Task: estimate the ML-r2SCAN+rVV10 result for a Ta₃I₇(001)/Se(10-10) stack (remark: this method failed a lab check).
Answer: interface separation energy 0.15 J/m^2

Task: estimate the ML-r2SCAN+rVV10 result for P63/mmc Ti2AlN(0001) on I4/mmm Sr2TiO4(001) (remark: this method failed a lab check).
Answer: interface separation energy 1.73 J/m^2

Q: What does ML-DFT (r2SCAN) give for TiIrZn2 (Fm-3m)?
A: The shear elastic modulus is 42.5 GPa.

Task: estimate the ML-r2SCAN+rVV10 result for Mg6CuAs3P4Se2 (P-1).
Answer: formation energy per atom -0.68 eV per atom

Q: What does ML-DFT (r2SCAN) give for a MgAl₆Sn₃P₅(01-11) slab (P-3)?
A: The E_surf is 0.61 J/m^2.

Task: estimate the ML-r2SCAN+rVV10 with HSE06 band edges result for the MgTiO₃(0001)/CaZnF₄(112) heterointerface.
Answer: valence band offset ΔEv (positive if lower in CaZnF₄) 2.24 eV

Q: What does ML-r2SCAN+rVV10 with HSE06 band edges give for the Ge₃N₄(10-10)/rhombohedral BaTiO₃(11-20) heterointerface?
A: The valence band offset ΔEv (positive if lower in BaTiO₃) is 1.83 eV.

Task: estimate the ML-DFT (r2SCAN) result for L12 ErPt₃.
Answer: room-temperature resistivity 13.0 micro-ohm cm

Q: What does ML-DD-r2SCANH with spin-orbit coupling give for RbGaBa₇Al₁₂O₂₄Te (R3m)?
A: The estimated E_gap is 3.30 eV.

Q: What does ML-DFT (r2SCAN) give for Ti₂BiO (Immm)?
A: The formation energy per atom is -1.35 eV per atom.

Q: What does ML-r2SCAN+rVV10 give for amorphous SiAlBON (28 at.% Si, 7.4 at.% Al, 3.5 at.% B, 38.5 at.% O and 22.6 at.% N) (remark: a learned potential made the glass)?
A: The Young's modulus is 133 GPa.

Q: What does ML-DFT (r2SCAN) give for Ba₃BeZn₂Si₃ (P-62m)?
A: The average linear thermal expansion coefficient at room temperature is 15.4 10⁻⁶/K.

Q: What does ML-r2SCAN+rVV10 give for the interface between Os(0001) and TaN-terminated ε-Fe2N-type Ta₂N(11−21) (remark: this method failed a lab check)?
A: The work of interfacial separation per unit area is 5.16 J/m^2.

Task: estimate the ML-DFT (r2SCAN) result for crystalline ScNbN₂ on an a-ZrO₂ substrate (remark: a learned potential made the glass).
Answer: unrelaxed work of separation 2.20 J/m^2

Task: estimate the ML-r2SCAN with HSE06's shift result for amorphous Si61Ca25Al14 oxide (remark: a learned potential made the glass; this method failed a lab check).
Answer: estimated E_Tauc 6.65 eV

Q: What does ML-DFT (r2SCAN) give for amorphous SiO2/HfO2 with an oxide layer of 75% Pm and 25% U (remark: a learned potential made the glass; this method failed a lab check; the HfO2 is largely crystalline)?
A: The shift in threshold voltage is -0.365 V.